These calculated values have been blurred a little, so none is exact

crystal & symmetry & case & theory & remark & result \\
\hline
monoclinic HfO2 & P21/c & Si on Hf's site next to interstitial F & approximate HSE06 hybrid DFT & some electrons of Si_Hf–F_i(-3) may be the host's own; Si_Hf–F_i can rearrange into a lower defect; some electrons of Si_Hf(-2) may be the host's own; F_i can rearrange into a lower defect & binding energy (positive if they attract) (Si_Hf(-2) + F_i(-1) → Si_Hf–F_i(-3)) 0.06 eV \\
theta-Al$_2$O$_3$ & - & O-site F complexed with Al-site Mg & approximate HSE06 hybrid DFT & - & binding energy (positive if they attract) (F_O(+1) + Mg_Al(0) → F_O–Mg_Al(+1)) 0.29 eV \\